crystal & theory & remark & valence offset (film less substrate) [eV] \\
\hline
cubic Na$_2$Se(110) on top of cubic Na$_2$S(110) & ML-r²SCAN+rVV10 with HSE06 band edges & - & 0.34 \\
P-3m1 CaI2(0001) on Pa-3 SrN2O6(110) & ML-r²SCAN+rVV10 with HSE06 band edges & - & 2.55 \\
cubic GaAs(110) on top of hexagonal MoTe$_2$(0001) & ML-r²SCAN+rVV10 with HSE06 band edges & - & -0.03 \\
orthorhombic CaH$_2$(001) on top of orthorhombic Zn$_2$SnO$_4$(101) [spinel (111)] & ML-r²SCAN+rVV10 with HSE06 band edges & - & 1.09 \\
orthorhombic BaAu$_2$P$_4$(111) on top of cubic C(111), coincidence cell 2 & ML-r²SCAN+rVV10 with HSE06 band edges & - & 1.12 \\
R3m Sb2TeSe2(0001) on I4/mmm Ca4As2O(001) & ML-r²SCAN+rVV10 with HSE06 band edges & - & -0.39 \\
tetragonal AlInAs$_2$(112) [zincblende (110)] on top of cubic CdTe(110), coincidence cell 2 & ML-r²SCAN+rVV10 with HSE06 band edges & - & 0.22 \\
cubic Mg$_3$P$_2$(110) on top of triclinic In$_4$Sn$_3$O$_{12}$(001) & ML-r²SCAN+rVV10 with HSE06 band edges & - & 2.41 \\
cubic C(110) on top of rhombohedral CsGeI$_3$(11$\bar{2}$0) & ML-r²SCAN+rVV10 with HSE06 band edges & - & -1.95 \\
cubic Cu$_3$TaS$_4$(100) on top of cubic DyNiSb(110) & ML-r²SCAN+rVV10 with HSE06 band edges & 4f levels left out & -1.79 \\
rhombohedral NaHoS$_2$(10$\bar{1}$4) on top of monoclinic La$_2$SiO$_5$(100) & ML-r²SCAN+rVV10 with HSE06 band edges & 4f levels left out & 1.74 \\
cubic NaF(100) on top of tetragonal ZnIn$_2$Se$_4$(100) & ML-r²SCAN+rVV10 with HSE06 band edges & - & -1.64 \\
Pnma CaZrO3(010) on P21/c LaTaO4(100) & ML-r²SCAN+rVV10 with HSE06 band edges & - & 0.21 \\
cubic GaN(100) on top of HfO$_2$(100) (Pca2$_1$) & ML-r²SCAN+rVV10 with HSE06 band edges & - & 1.69 \\
Fmmm Rb2P3(111) on F-43m ZnS(100) & ML-r²SCAN+rVV10 with HSE06 band edges & - & 1.68 \\
MgWO4(010) [P2/c]/LiCoO2(0001) [R-3m] heterojunction & ML-r²SCAN+rVV10 with HSE06 band edges & - & -2.49 \\
orthorhombic In$_4$Se$_3$(100) on top of trigonal SiO$_2$(10$\bar{1}$0) & ML-r²SCAN+rVV10 with HSE06 band edges & - & 4.05 \\
orthorhombic CdP$_2$(100) on top of monoclinic In$_2$Ge$_2$O$_7$(110) & ML-r²SCAN+rVV10 with HSE06 band edges & - & 2.99 \\
tetragonal HfSiO$_4$(100) on top of orthorhombic Sr$_3$SiO(010) & ML-r²SCAN+rVV10 with HSE06 band edges & - & -5.61 \\
cubic Xe(110) on top of tetragonal BaSrTi$_2$O$_6$(110) [perovskite (100)] & ML-r²SCAN+rVV10 with HSE06 band edges & - & -1.10 \\
cubic NaBr(110) on top of orthorhombic SrSiO$_3$(001) & ML-r²SCAN+rVV10 with HSE06 band edges & - & 0.62 \\
tetragonal Ba$_4$Sb$_2$O(001) on top of trigonal Te(10$\bar{1}$0) & ML-r²SCAN+rVV10 with HSE06 band edges & - & 0.09 \\
tetragonal AgInSe$_2$(110) on top of cubic MgSe$_2$(100) & ML-r²SCAN+rVV10 with HSE06 band edges & - & 0.36 \\
cubic InSb(110) on top of cubic Ca$_3$SnO(110) & ML-r²SCAN+rVV10 with HSE06 band edges & - & -0.68 \\